Please note that all values here are machine-learned estimates of the indicated method's results, not actual calculations or measurements. Some random noise has been added.

For the Ti_i defect sitting between the Sc film and the Si(001) surface (remark: an idealized interface), the segregation energy (energy change on moving the dopant from inside the semiconductor to its most stable interface site) expected from ML-predicted r2SCAN is -1.7 eV.
The ML-predicted r2SCAN number for the interfacial segregation energy of Mg at a site normally held by Si at the boundary between SiGe(110) and a film of Ir2Si (remark: an idealized interface) is -1.91 eV.
For the segregation energy (dopant energy at the best interface site minus that inside the semiconductor) for the Sb-on-Si substitution at the plane of contact between LaGe (relaxed from COD 7222537) and Si(001) (remark: an idealized interface), the ML-predicted r2SCAN value is -1.5 eV.
In ML-predicted r2SCAN, the minimum segregation energy (interface minus semiconductor interior, at the most favourable site) associated with In occupying one Si site where AuAl2 meets Si(001) (remark: an idealized interface) is about -2.16 eV.
The table lists the ML-predicted r2SCAN segregation energy (minimum dopant energy over interface sites minus its energy within the semiconductor) for interstitial S at the plane of contact between amorphous AlLaO3 and Ge(001) (remark: an idealized interface; a learned potential made the glass) as -0.78 eV.
With the ML-predicted r2SCAN functional, the best-site segregation energy (interface minus semiconductor interior) for one B atom in an interstitial position at the buried interface of amorphous Al2Hf2O7-covered Si(001) (remark: an idealized interface; a learned potential made the glass) works out to -1.7 eV.
In this work, the segregation energy (dopant energy at the best interface site minus that inside the semiconductor) for the Ru2Si/Ge(111) interface with a single Ti interstitial (remark: an idealized interface) at the ML-predicted r2SCAN level is -3.3 eV.
For an interstitial N atom at the boundary between Si(001) and a film of amorphous Al2O3 (remark: an idealized interface; a learned potential made the glass), ML-predicted r2SCAN gives the interface segregation energy (referenced to the dopant inside the semiconductor, negative if the best interface site attracts it) as -1.2 eV.
Within ML-predicted r2SCAN, the best-site segregation energy (interface minus semiconductor interior) for the Cd (hcp)/Si(111) interface with the Mo_i defect (remark: an idealized interface) comes to -0.9 eV.
System: Ge at a site normally held by Si at the buried interface of NbCo2Ga (relaxed from COD 1524143)-covered Si(001) (remark: an idealized interface); functional: ML-predicted r2SCAN; solute segregation energy (energy with the dopant at its preferred interface site less that with it in the semiconductor): about -1.4 eV.
We report the ML-predicted r2SCAN solute segregation energy (energy with the dopant at its preferred interface site less that with it in the semiconductor) for the Ag_i defect in the interfacial region of Al/Si(111) (remark: an idealized interface) as -2.4 eV.
With the ML-predicted r2SCAN functional, the interface segregation energy for the HfRh/Ge(001) interface with a substitutional Sb atom (remark: an idealized interface) works out to about -1.1 eV.
